A machine-learned model estimated all of the following values to approximate the stated functional; they are not calculations or measurements. Some random noise has been added.

Estimated neutral complex binding energy for the Se_S substitutional defect as a nearest neighbour of an added molybdenum atom on top of the layer in monolayer WS$_{2}$ (ML-HSE06): 0.8 eV.
If you need the binding energy (positive if they attract) (between neutral defects) for the titanium-sulfur pair (Ti_Zr–S_i) in monoclinic zirconia (P21/c), ML-HSE06 gives 0.8 eV.
Density functional theory with ML-HSE06 puts the binding energy (positive if they attract) (between neutral defects) for Au on W's site next to Ca on W's site in 2H-WS2 (P63/mmc) at 0.8 eV.
The ML-HSE06 functional places the pair binding energy (> 0 is attractive) for neutral pair from neutral constituents for a vacancy–Be defect pair (V$_\text{Hf}$–Be$_\text{Zr}$) in ordered Hf$_{0.5}$Zr$_{0.5}$O$_{2}$ (Pc, an ordered alloy) at 0.41 eV.
Here the binding energy (separated minus paired, all defects neutral) for substitutional niobium on the W site next to one gold atom adsorbed on the sheet in monolayer WS$_{2}$ is given by ML-HSE06 as 0.71 eV.
